{"formula": "amorphous Hf40Al38Pb19Ti3 oxide", "xc": "ML-r2SCAN+rVV10", "remark": "a learned potential made the glass", "mass density [g cm⁻³]": 7.16}
{"formula": "non-crystalline Si₀.₇₅Mg₀.₂₁B₀.₀₄O₀.₅₁N₀.₈₄", "xc": "ML-r2SCAN+rVV10", "remark": "a learned potential made the glass", "mass density [g cm⁻³]": 2.85}
{"formula": "amorphous Ge32Sb10S58", "xc": "ML-r2SCAN+rVV10", "remark": "a learned potential made the glass", "mass density [g cm⁻³]": 3.45}
{"formula": "non-crystalline SnO₂-HfO₂-Al₂O₃-ZrO₂ (30.5 mol% HfO₂, 13 mol% Al₂O₃ and 7.9 mol% ZrO₂, balance SnO₂)", "xc": "ML-r2SCAN+rVV10", "remark": "a learned potential made the glass", "mass density [g cm⁻³]": 6.74}
{"formula": "non-crystalline Se₅₀Si₂₆Ge₂₄", "xc": "ML-r2SCAN+rVV10", "remark": "a learned potential made the glass", "mass density [g cm⁻³]": 3.89}
{"formula": "amorphous Zn47Si39Ga14 oxide", "xc": "ML-r2SCAN+rVV10", "remark": "a learned potential made the glass", "mass density [g cm⁻³]": 3.96}
{"formula": "amorphous Ge33Si34Te21Se12", "xc": "ML-r2SCAN+rVV10", "remark": "a learned potential made the glass", "mass density [g cm⁻³]": 4.39}
{"formula": "non-crystalline Al₀.₇₃Si₀.₂₇O₁.₁₃N₀.₃₄", "xc": "ML-r2SCAN+rVV10", "remark": "a learned potential made the glass", "mass density [g cm⁻³]": 3.01}
{"formula": "non-crystalline Al₂O₃-SiO₂-BaO (28.1 mol% SiO₂ and 15.6 mol% BaO, balance Al₂O₃)", "xc": "ML-r2SCAN+rVV10", "remark": "a learned potential made the glass", "mass density [g cm⁻³]": 3.25}
{"formula": "non-crystalline S₆₄Te₃₆", "xc": "ML-r2SCAN+rVV10", "remark": "a learned potential made the glass", "mass density [g cm⁻³]": 3.70}
{"formula": "non-crystalline As₅₁Se₃₅Te₁₄", "xc": "ML-r2SCAN+rVV10", "remark": "a learned potential made the glass", "mass density [g cm⁻³]": 4.72}
{"formula": "non-crystalline Hf₅₇Te₄₃", "xc": "ML-r2SCAN+rVV10", "remark": "a learned potential made the glass", "mass density [g cm⁻³]": 10.37}